Approximate values from a learned model:

When Gd₂W₂V₂N [C2/m, no. 12] is calculated with ML-r2SCAN, the optical reflectivity R at 650 nm is 54.7 %.
When Y₄InGa₃Ag₅ [Cm, no. 8] is calculated with ML-r2SCAN, the optical reflectivity R at 650 nm is 53.7 %.